Surrogate-model predictions

## tetragonal Cu₂ZnSnSe₄(001) on tetragonal PrOCl(001)
surrogate r²SCAN+rVV10 results
interfacial work of separation: 0.46 J/m²

## Pm-3m TmAu(111) on Fm-3m Ir(111)
surrogate r²SCAN+rVV10 results
interfacial work of separation: 3.85 J/m²

## I41/a HfGeO4(001) on P-3m1 La2O3(0001)
surrogate r²SCAN+rVV10 results
interfacial work of separation: 1.94 J/m²

## Fd-3m NdMg2(110) on Pca21 PtGeSe(100)
surrogate r²SCAN+rVV10 results
remark: this method failed a lab check: work of separation
interfacial work of separation: 2.39 J/m²

## rock-salt TbTe(100) on cubic InP(110)
surrogate r²SCAN+rVV10 results
remark: this method failed a lab check: work of separation
interfacial work of separation: 0.83 J/m²

## R-3m Ge4As2Te7(0001) on R-3 ScCl3(0001)
surrogate r²SCAN+rVV10 results
interfacial work of separation: 0.19 J/m²

## Cmcm Zr3AlN(001) on C2/m Ti8Se3(20-1)
surrogate r²SCAN+rVV10 results
interfacial work of separation: 3.51 J/m²

## bcc Nb(100) on cubic TiRu(110)
surrogate r²SCAN+rVV10 results
interfacial work of separation: 4.1 J/m²

## Sr(001) in contact with HfO₂(110) (polar orthorhombic hafnia type)
surrogate r²SCAN+rVV10 results
remark: this method failed a lab check: a work of adhesion's change between two substrates
interfacial work of separation: 1.14 J/m²

## P6222 TaGe2(0001) on Pmmm KAuO2(010)
surrogate r²SCAN+rVV10 results
remark: this method failed a lab check: work of separation
interfacial work of separation: 0.37 J/m²

## bcc Nb(100) on cubic Si(110)
surrogate r²SCAN+rVV10 results
remark: this method failed a lab check: work of separation
interfacial work of separation: 4.23 J/m²

## cubic ScPd₃(111) on cubic NaCl(100)
surrogate r²SCAN+rVV10 results
remark: this method failed a lab check: work of separation
interfacial work of separation: 0.59 J/m²

## TaN(101̄0) (P6̄m2) on cubic Rb₂TeCl₆(110)
surrogate r²SCAN+rVV10 results
remark: this method failed a lab check: work of separation
interfacial work of separation: 0.22 J/m²

## L10 MnPt(110) on orthorhombic SrSn(111)
surrogate r²SCAN+rVV10 results
interfacial work of separation: 2.03 J/m²

## Nb(110) in contact with rhenium diboride-structured ReB₂(112̄0)
surrogate r²SCAN+rVV10 results
remark: this method has passed no lab check, and failed one on pairs that react
interfacial work of separation: 5.31 J/m²

## Pm-3n Nb3Ge(111) on P63/mmc C(0001)
surrogate r²SCAN+rVV10 results
interfacial work of separation: 1 J/m²

## tetragonal TiGa₃(001) on palmierite-type Sr₃V₂O₈(011̄2)
surrogate r²SCAN+rVV10 results
remark: this method failed a lab check: work of separation
interfacial work of separation: 1.16 J/m²

## orthorhombic HfTe₅(010) on orthorhombic Cs₂Se₃(110)
surrogate r²SCAN+rVV10 results
remark: this method failed a lab check: work of separation
interfacial work of separation: 0.25 J/m²

## hexagonal Zr(0001) on cubic Rb₃AuO(110)
surrogate r²SCAN+rVV10 results
remark: this method failed a lab check: work of separation
interfacial work of separation: 1.56 J/m²

## cubic HfW₂(111) on orthorhombic GeF₂(101)
surrogate r²SCAN+rVV10 results
remark: this method failed a lab check: work of separation
interfacial work of separation: 2.68 J/m²

## orthorhombic SrSi₆N₈(100) on cubic BaSe(100)
surrogate r²SCAN+rVV10 results
interfacial work of separation: 1.52 J/m²

## rhombohedral RbTbS₂(101̄1) on rhombohedral RbLuSe₂(101̄1)
surrogate r²SCAN+rVV10 results
interfacial work of separation: 0.65 J/m²

## cubic TiNiSn(100) on orthorhombic Sr₃Sn₂O₇(100)
surrogate r²SCAN+rVV10 results
interfacial work of separation: 1.41 J/m²

## body-centered tetragonal In(110) on cubic CoAl(110)
surrogate r²SCAN+rVV10 results
interfacial work of separation: 2.24 J/m²